Estimated by a model fitted to DFT

{"formula": "ZrO2", "sg": "P21/c", "case": "+1 state of Au on interstitial sites, monoclinic", "xc": "ML-predicted r2SCAN", "migration energy [eV]": 2.29}